Output of a DFT surrogate for possibly hypothetical materials

We ran ML-r²SCAN on orthorhombic Ba2CaF6 (Immm, #71) and found that its zero point energy is 37.2 meV/atom.
When monoclinic Li3Zn4Ag4HC4O16 (Pc, #7) is calculated with ML-r²SCAN, the zero point energy is 93 meV/atom.
When monoclinic K2Mg(GeO3)2 (P21/c, #14) is calculated with ML-r²SCAN, the zero point energy is 65.7 meV/atom.
We ran ML-r2SCAN+rVV10 on MgTl2Se2S2 (R-3m) and found that its zero point energy is 28.2 meV/atom.
When orthorhombic CuNiGe (Pnma, #62) is calculated with ML-r²SCAN, the zero point energy is 31.1 meV/atom.
When trigonal La3ScAl2O9 (P-3c1, #165) is calculated with ML-r²SCAN, the zero point energy is 65.8 meV/atom.
When orthorhombic K3NbSe4 (Pnma, #62) is calculated with ML-r2SCAN+rVV10, the zero point energy is 23.5 meV/atom.
When Ni7Cl2F12 (P-6) is calculated with ML-r²SCAN, the zero point energy is 50.7 meV/atom.
When monoclinic TaNb28Ni7P11 (P2/m, #10) is calculated with ML-r²SCAN, the zero point energy is 39.9 meV/atom.
We ran ML-r2SCAN+U on Mg3Ca3MnO8 (R-3m) and found that its zero point energy is 67.0 meV/atom.
When cubic F7Al6Ge2 (Fd-3m, #227) is calculated with ML-r²SCAN, the zero point energy is 50.9 meV/atom.
When BP (R-3m) is calculated with ML-r²SCAN, the zero point energy is 101 meV/atom.